About these data: all values are estimated by a machine-learned model of the named method and are neither calculated nor measured. Some random noise has been added.

With the ML-predicted HSE functional, the Eb for neutral pair from neutral constituents (positive means attraction) for a pair made of the Cu interstitial and Ge-site Nb (Cuᵢ–Nb_Ge) in zinc-blende Si₀.₅Ge₀.₅ (F4̄3m, #216, ordered alloy structure) works out to 1.15 eV.
ML-predicted HSE puts the E_bind (neutral defects, > 0 is attractive) for a Cr dopant on a Cd site adjacent to an interstitial O atom (Cr_Cd–O_i) in cadmium(II) telluride at 3.18 eV.
We consider Ag(111) on baddeleyite-type HfO₂(111) with aluminum at an areal density of 2.1 nm^-2 between them (remark: not checked against measurements), for which the ML-predicted r²SCAN work of separation is 0.9 J m-2.
Applied to the La(001)/Hf-terminated SrHfO₃(101) interface after the addition of 5.3e14 atoms/cm² of carbon (remark: not checked against measurements), ML-predicted r²SCAN gives the relaxed separation work (lower of the values for leaving the impurity on the film or on the substrate) as about 1.4 J m-2.
Our ML-predicted r2SCAN+rVV10 estimate of the relaxed film-substrate work of separation for Sr₂TiO₄(001) coated with Sb(0001), with titanium at an areal density of 6.7 nm^-2 at the boundary (remark: this method failed a lab check: a work of adhesion's change between two substrates) is 1.2 J m-2.
For the incremental interstitial binding energy of the carbon interstitial bound to a complex of one vacancy and four Al on adjoining lattice sites in diamond cubic elemental silicon (remark: all defects neutral), ML-predicted HSE yields 4.7 eV.
Modelling the Li–Hf complex (Li(Ge)–Hf(Si)) in zinc-blende Si₀.₅Ge₀.₅ (F4̄3m, no. 216, an ordered alloy) with ML-predicted HSE, one finds that the association energy for neutral defects (energy released on pairing) is 2.9 eV.
Our ML-predicted HSE estimate of the association energy (neutral defects, energy released on pairing) for the (W_La–Liᵢ) defect complex in rhombohedral perovskite lanthanum aluminium oxide is about 2.5 eV.
The E_bind for neutral defects (energy released on pairing) for a pair made of a zinc-site vacancy and a silicon-for-zinc substitution (V(Zn)–Si(Zn)) in zinc selenide ZnSe, according to ML-predicted HSE, is 3.6 eV.
Entry for the Ti/Ge(110) interface with the silver interstitial (remark: an idealized interface): ML-predicted r²SCAN bulk-to-interface transfer energy (dopant energy at the best interface site minus that in the semiconductor) = about -2.3 eV.
The ML-predicted HSE result for the binding energy (positive if they attract) (between neutral defects) of an oxygen substitutional neighboring a manganese substitutional (OGe–MnGe) in α-Ge is about 1.9 eV.
For an interstitial sodium atom added to a monovacancy with three Te substituted in its first shell in Ge, the interstitial detachment energy (cost of moving the added interstitial far from the cluster, all species neutral) at the ML-predicted HSE level of theory is 1.0 eV.
For reference, the ML-predicted r2SCAN+rVV10 interfacial work of separation for Ta(110) in contact with Nb₂O₅(111) across an interface containing 0.38 ML of silicon (remark: this method failed a lab check: a work of adhesion's change between two substrates) is 1.3 J m-2.
Based on ML-predicted HSE, the E_bind (positive means attraction) for neutral defects for Zr on Ca's site next to interstitial Cl in CaF2 (Fm-3m) is estimated at 8.0 eV.
ML-predicted r2SCAN+rVV10 relaxed work of separation (cost per unit area of detaching the film, with the impurity on the more favourable face) for CoSi₂(110) covered first with an amount of manganese equivalent to 1.57 ML and then with Bi(0001) (remark: this method has passed no lab check, and failed one on pairs that react): 1.42 J m-2.
Within the ML-predicted HSE approximation, the complex binding energy (positive if bound) for neutral defects for Ga on Si's site next to interstitial Hf in zinc-blende SiGe (F-43m, an ordered alloy) takes the value about 1.56 eV.
Evaluating the binding energy (positive if they attract) (between neutral defects) for Sb_Si–S_i in Si with ML-predicted HSE gives about 0.9 eV.
